Machine-learning estimates, not calculations

| Compound | Space group | System | Method | Remark | Result |
|---|---|---|---|---|---|
| wurtzite GaN | - | single Ga interstitial immediately neighbouring the N monovacancy | ML-estimated HSE06 | - | binding energy (positive if they attract) (v_N(+1) + Ga_i(+2) → v_N–Ga_i(+3)) 1.27 eV |
| α-Al2O3 | - | Li in place of one Al atom paired with Si on the Al site | ML-estimated HSE06 | - | binding energy of the -3 complex -0.32 eV |
| ZnTe | - | P(i) [0], zinc-blende | ML-estimated HSE06 | - | migration enthalpy 0.58 eV |
| zinc-blende GaAs | - | Fe_i interstitial beside boron on the gallium site | ML-HSE06 | - | fixed-charge binding energy (q = 0) 0.12 eV |
| Sc2O3 | Ia-3 | Se(O) diffusing via V(O) carrying total charge 0, bixbyite | estimated HSE06 | - | rate-limiting migration barrier 3.88 eV |
| cubic diamond (C) | - | complex of an Al_C substitution and a F_i interstitial | estimated HSE06 | - | defect-pair binding energy for Al_C(-1) + F_i(-1) → Al_C–F_i(-2) -0.97 eV |
| Si3N4 | P63/m | C migration by the interstitial mechanism, β-phase, charge -2 | estimated r2SCAN | - | migration enthalpy 1.1 eV |
| monoclinic HfO2 | P21/c | Be on Hf's site next to Cu on Hf's site | ML-HSE06 | - | stabilization energy of the pair in Be_Hf(+1) + Cu_Hf(0) → Be_Hf–Cu_Hf(+1) 1.33 eV |
| hexagonal La2O3 | P-3m1 | Hf_La-Sb_La pair | surrogate HSE06 | shallow levels aren't counted | CBM-referenced depth of ε(+1/-1) 1.24 eV |
| wurtzite AlN | - | C_N substitution paired with Zn in place of one Al atom | ML-predicted HSE06 | - | binding energy (positive if they attract) (between neutral defects) 1.06 eV |
| rhombohedral LaAlO3 | - | Nb on La's site next to interstitial Be | ML-HSE06 | shallow levels aren't counted | thermodynamic +2/+1 level above the valence band 4.46 eV |
| Hf0.5Zr0.5O2 in hafnia's polar orthorhombic form, with Hf and Zr in alternate (001) planes | - | Zr_i interstitial beside In substituting for Hf | ML-estimated HSE06 | shallow levels aren't counted | ε(+3/+1) − E_V 3.75 eV |